- amorphous Ti61P39 oxide: ML-r²SCAN+rVV10 (remark: a learned potential made the glass) modulus of elasticity in tension 78 GPa
- (1 3 0) Sc2Ba5O8 surface [#63]: ML-r²SCAN+rVV10 ionisation energy 3.36 eV
- amorphous Ge–Zn–Sn–O (30.5 at.% Ge, 2.7 at.% Zn, 1 at.% Sn and 65.8 at.% O): ML-r2SCAN (remark: a learned potential made the glass) static dielectric constant 6.43
- Ta2TiEr2Si4 [#62]: ML-r2SCAN plasma frequency 2.21 eV